Provenance: each value below was estimated by a machine-learned model emulating the named method, and none was calculated or measured. Some random noise has been added.

Based on ML-estimated HSE06 hybrid DFT, the binding energy (positive if they attract) (between neutral defects) for the Zr–O complex (Zr_i–O_Se) in 2H-WSe2 is estimated at 1.6 eV.
The predicted binding energy (neutral pair relative to its separate neutral parts, positive if bound) for a pair of adjacent defects in 1L MoTe2 comprising an added aluminum atom on top of the layer and a single lanthanum atom replacing Te, using ML-estimated HSE06 hybrid DFT, is about 1.3 eV.
The value we adopt for the ML-estimated r2SCAN meta-GGA segregation energy of interstitial chromium at the boundary between Si (111) and a film of TiN (rock salt) (remark: an idealized interface) is -2.58 eV.
Going by ML-estimated HSE06 hybrid DFT, the binding energy E_b (neutral pair from neutral constituents, positive means attraction) for a complex of a Mn atom occupying a Si lattice site and a F interstitial in sinoite (Si2N2O) should be 2.0 eV.
For the binding energy (energy released on pairing) for neutral pair from neutral constituents of a complex of a substitutional Pd dopant and an O interstitial in α-Ge, ML-estimated HSE06 hybrid DFT yields about 0.2 eV.
The value we adopt for the ML-estimated HSE06 hybrid DFT binding energy (neutral pair from neutral constituents, positive if bound) of copper on the germanium site neighboring boron on the silicon site in zinc blende GeSi (F4̄3m, alloy with ordered site occupancy) is 0.4 eV.
For an interface holding fluorine impurities at 2.6e14 cm⁻² between Ag (001) and Ta-terminated ε-TaN-type TaN (0001) (remark: this method has passed no lab check, and failed one on pairs that react), the ML-estimated r²SCAN+rVV10 relaxed film-substrate work of separation is 2.44 J/m^2.
We consider an overlayer of Sn (100) on MoO2 (-101) with boron at a dose of 5.5e14 cm^-2 at the buried interface (remark: not checked against measurements), for which the ML-estimated r2SCAN meta-GGA relaxed interfacial work of separation is about 0.3 J/m^2.
The ML-estimated r2SCAN meta-GGA data give the relaxed adhesion energy (work per area to split the interface, minimized over which surface keeps the impurity) for Mo2C (111) covered first with manganese impurities at 6.1e14 cm⁻² and then with In (101) (remark: not checked against measurements) as about 2.75 J/m^2.
The ML-estimated r²SCAN+rVV10 value of the relaxed interfacial work of separation for an interface holding 6.0e14 chlorine atoms per square centimetre between La (001) and YF3 (010) (remark: this method failed a lab check: a work of adhesion's change between two substrates) is about 0.3 J/m^2.
